Output of a DFT surrogate for known or invented materials (not simulated directly).

We ran ML-DFT-r2SCAN on CaMoWO₅ (R3̄m) and found that its size of the spin polarisation at Fermi level is 15.3 %.

We ran ML-DD-r2SCANH with spin-orbit coupling on In3BP4 (I-42m) and found that its excess of the least direct gap over the band gap by DD-r2SCANH is 0.007 eV.

When tetragonal barium orthostannate (#138) is calculated with ML-DFT-r2SCAN, the r2SCAN gap without the coupling is 3.52 eV.

When Ca2ScAuN (F-43m) is calculated with ML-DFT-r2SCAN, the lowest plasmon is 9.6 eV.

We ran ML-DFT-r2SCAN on tetragonal ZrFe<sub>5</sub>Ge (#123) and found that its absorption of a small sphere in water (400 to 700 nm) is 13.8 μm²/μm³.

We ran ML-DFT-r2SCAN on monoclinic NiMg<sub>5</sub>O<sub>6</sub> (#12) (at a temperature of 300 K) and found that its lattice thermal diffusivity is 8.3 mm²/s.

When trigonal Hf<sub>2</sub>(TiN<sub>2</sub>)N<sub>2</sub> (#164) is calculated with ML-DFT-r2SCAN, the distance to the next conduction band is 0.98 eV.

When orthorhombic La<sub>2</sub>Pd<sub>3</sub>Si<sub>5</sub> (#72) is calculated with ML-DFT-r2SCAN, the absorption of a small sphere in water (700 to 1350 nm) is 6.23 μm²/μm³.